Q: What does ML-r2SCAN+rVV10 give for K$_2$SnCl$_6$(100) covered by PrCd(110) (remark: this method failed a lab check)?
A: The interface separation energy is 0.87 J/m2.